Estimated by a model fitted to DFT

Calculations on Im-3m Nb(110) on P6/mmm TaB2(10-11) with ML-predicted r²SCAN+rVV10 yield a work of separation of 4.17 J/m².
With ML-predicted r²SCAN+rVV10, we obtain for P63/mmc Pt2Si3(10-10) on Pnma SrRuO3(010) a work of separation of 2.22 J/m².